Calculated results with some random noise added

Interstitial S (S_i) diffusion in 3C-SiC in F-43m (charge state +2) was studied in approximate r²SCAN, where its ΔEm for 3D migration equals 2.49 eV.